Estimates for ideal, clean interfaces

At the ML-predicted r2SCAN+rVV10 level, cubic SiGe (110) deposited on orthorhombic Sc2Se3 (001) shows a work of separation of 1.32 J/m².
According to ML-predicted r2SCAN+rVV10, cubic Sr3SnO (100) deposited on hexagonal LaCu2 (0001) has a work of separation of 1.84 J/m².
According to ML-predicted r2SCAN+rVV10, cubic MgPd (111) deposited on cubic ZnS (111)B (remark: this method failed a lab check: work of separation) has a work of separation of 1.74 J/m².
According to ML-predicted r2SCAN+rVV10, P-3m1 PtSe2(0001) on Fm-3m Th(111) has a work of separation of 2.27 J/m².
At the ML-predicted r2SCAN+rVV10 level, Fm-3m Pt(100) on Cmc21 WP2(111) shows a work of separation of 3.86 J/m².
According to ML-predicted r2SCAN+rVV10, hexagonal CuS (0001) deposited on hexagonal LaCu2 (10-10) has a work of separation of 3.54 J/m².
According to ML-predicted r2SCAN+rVV10, an Au (111) coating on Sn-terminated SrSnO3 (010) (remark: this method failed a lab check: a work of adhesion's change between two substrates) has a work of separation of 1.03 J/m².
At the ML-predicted r2SCAN+rVV10 level, monoclinic CuAl (001) deposited on pyrite-type PdSb2 (110) shows a work of separation of 2.19 J/m².
According to ML-predicted r2SCAN+rVV10, hexagonal WN (0001) deposited on orthorhombic Pd3Te2 (010) has a work of separation of 2.99 J/m².
At the ML-predicted r2SCAN+rVV10 level, Pa-3 CuS2(100) on C2/m Ni3Sn4(100) shows a work of separation of 1.83 J/m².
At the ML-predicted r2SCAN+rVV10 level, orthorhombic LaRh (001) deposited on zinc-blende AlSb (100) (remark: this method failed a lab check: work of separation) shows a work of separation of 2.1 J/m².
At the ML-predicted r2SCAN+rVV10 level, orthorhombic ScGe (001) deposited on orthorhombic Ta3S2 (010) shows a work of separation of 0.98 J/m².